Values estimated by a neural network for possibly hypothetical materials.

ScKO$_2$ (space group P$\bar{1}$) by ML-hybrid DFT (HSE06) -> estimated band gap 5.48 eV
ordered Ba$_{0.5}$Ca$_{0.5}$S (space group P4/n) by ML-hybrid DFT (HSE06) -> estimated band gap 3.26 eV